Learned estimates of DFT results (not first-principles results)

| formula | functional | remark | ΔEv (Si0.9375Sn0.0625 relative to Si0.625Ge0.375) [eV] |
|---|---|---|---|
| SiSn (6.25% Sn)–SiGe (37.5% Ge) heterointerface on Si(001) | ML-HSE06 + SOC | this method failed a lab check | -0.1 |